Neural-network predictions for known or invented materials (not first-principles results):

Crystal  Space group  Case  Method  Remark  Result
Cu2O(111)/BaHI(001) interface  -  -  ML-r2SCAN+rVV10  this method failed a lab check  W_sep 0.63 J/m2
Al  Im-3m  dilute Pd solute  ML-r²SCAN  -  heat of solution ΔH_sol from the pure element -1.62 eV
TaFe4Rh  F-43m  -  ML-r²SCAN  -  electron-phonon resistivity at 300 K 51 μΩ-cm
β-Al1.5In0.5O3/β-AlIn0.5Ga0.5O3 on β-AlGaO3(−201)  -  -  an ML model of a dielectric-dependent hybrid + SOC  this method failed a lab check  valence band offset ΔE_v (positive if lower in β-AlIn0.5Ga0.5O3) -0.29 eV
a-Y0.7B0.3O1.5/SiGe insulator-semiconductor interface  -  -  ML-r2SCAN with hybrid band edges  a learned potential made the glass; this method failed a lab check  ΔE_c (Y0.7B0.3O1.5 minus SiGe) 2.45 eV
monolayer PdSe2 on Fe(100)  -  -  ML-r2SCAN+rVV10 with HSE06 band edges  this method failed a lab check  n-type Schottky barrier 1.21 eV
amorphous Co16Fe60P24 alloy  -  -  ML-r²SCAN  a learned potential made the glass  density 7.23 g/cm³
amorphous Si8S92  -  -  ML-HSE  a learned potential made the glass  predicted band gap E_g excluding band-tail states 3.41 eV
ZrIr3 on O-terminated diamond(110)  -  -  ML-r2SCAN with HSE06 band edges  this method failed a lab check  n-type Schottky barrier 3.59 eV
Sr5TeSe4  C2/c  -  ML-HSE  -  electronic contribution to the dielectric constant 4.76
Ra3NiO4  No. 55  -  ML-r²SCAN  without LO-TO splitting  highest Γ-point phonon frequency 550 1/cm
La6Ge3N2(103) surface  No. 139  -  ML-r²SCAN  -  workfunction 2.24 eV
a-Zn0.52Si0.35W0.13O1.61  -  -  ML-r2SCAN+rVV10  a learned potential made the glass  formation energy -2.27 eV atom⁻¹
BaTe3  No. 113  O_Te, growth conditions giving the lowest defect formation energy  ML-r2SCAN+rVV10 with HSE06 band edges  further charges may be stable  defect formation energy with E_F halfway between the VBM and CBM 1.51 eV
Hf2MoO6  No. 14  -  ML-HSE  -  predicted E_g 1.48 eV
NaAl4O5(OH)3  No. 160  -  ML-r²SCAN  without LO-TO splitting  highest Γ-point phonon frequency 2602 1/cm
Ca2Al3Cu4Pd2Au6  No. 156  -  ML-r²SCAN  -  predicted E_g 0.00 eV
Zr10Ga6CuAg2Rh5  No. 111  -  ML-r²SCAN  -  shear elastic modulus 46.8 GPa
WTaPd2  P42/mnm  (314) surface  ML-r²SCAN  -  surface energy γ 2.47 J/m2
CsMnMo2O8  No. 43  -  ML-HSE  -  predicted E_g 3.40 eV
SrSnSi2O7  No. 88  -  ML-r²SCAN  -  ΔH_f -2.81 eV atom⁻¹
LaAu2Zn2  P4/nmm  -  ML-r²SCAN  -  electron-phonon resistivity at 300 K 51 μΩ-cm
In0.1875Al0.25Ga0.5625As/InAs0.375P0.625 on GaAs(001)  -  -  ML-HSE06 + SOC  this method failed a lab check  valence band offset ΔE_v (positive if lower in InAs0.375P0.625) -0.04 eV
norsethite BaMg(CO3)2  No. 167  Au_Mg, growth conditions giving the lowest defect formation energy  ML-r2SCAN with HSE06 band edges  further charges may be stable  defect formation energy with E_F halfway between the VBM and CBM 1.31 eV
ReSi/InAs(110) Schottky junction  -  -  ML-r2SCAN with HSE06 band edges  this method failed a lab check  n-type Schottky barrier -0.53 eV
TaNbGe(011) surface  No. 62  -  ML-r²SCAN  -  workfunction 4.15 eV
SmNiBi  F-43m  at 300 K  ML-r²SCAN  -  κ_L (isotopically pure) 7.5 W/m-K
Mg3Te2Se  No. 9  F_Se  ML-r2SCAN+rVV10 with HSE06 band edges  further charges may be stable  (0/−) thermodynamic transition level above the valence band edge 2.48 eV
KSr2VO5  No. 160  Zr_i  an ML model of the study of a defect (r2SCAN, against HSE06's band edges, with one trapped carrier's self-interaction removed)  further charges may be stable  E_f(defect) at E_F = (E_V + E_C)/2 for the most favorable chemical potentials 1.46 eV
bilayer SrAsSe3  -  -  ML-r2SCAN+rVV10  this method failed a lab check  work of separation W_sep 0.272 J/m2
SrTiIn  No. 129  -  ML-r²SCAN  -  predicted E_g 0.00 eV
ordered Hf0.875Zr0.125MnN2  No. 3  neutral Va_N, nitrogen chemical potential at its upper limit  ML-r²SCAN  -  E_f 1.67 eV